Estimates for ideal, clean interfaces

{"formula": "Nb3Au(111) [Pm-3n] covered by Sr(0001) [P63/mmc]", "xc": "ML-r2SCAN+rVV10", "interface separation energy [J/m²]": 2.24}